HgTi$_{2}$O$_{5}$ (C2); ML-r²SCAN (remark: without LO-TO splitting); highest zone-center phonon: 841 cm-1
ThMo$_{6}$Se$_{6}$S$_{2}$ (R$\bar{3}$), neutral vacancy on the sulfur sublattice (V$_{\mathrm{S}}$), under sulfur-rich conditions; ML-r2SCAN+rVV10; formation energy: 3.79 eV
monoclinic ZnTc4Ge3 (C2/m, monoclinic), (11-2) surface plane; ML-r²SCAN; work function: 4.67 eV
Re(0001) coating on YOF(0001) (rhombohedral oxyfluoride structure); ML-r2SCAN+rVV10 (remark: this method failed a lab check); work of separation: 0.56 J/m²